{"formula": "Cr(AlF4)2", "sg": "C2/c", "xc": "ML-r2SCAN+U", "vibrational free energy (1000 K) [meV/atom]": -218}
{"formula": "Cr14MoO24", "sg": "P-1, no. 2", "xc": "ML-r2SCAN+U", "vibrational free energy (1000 K) [meV/atom]": -149}
{"formula": "Ag2FeGaS4", "sg": "I-4, no. 82", "xc": "ML-r2SCAN+rVV10", "vibrational free energy (1000 K) [meV/atom]": -399}
{"formula": "Na4Li2Ni3Ir3O12", "sg": "P2/m, no. 10", "xc": "ML-r2SCAN+U", "vibrational free energy (1000 K) [meV/atom]": -223}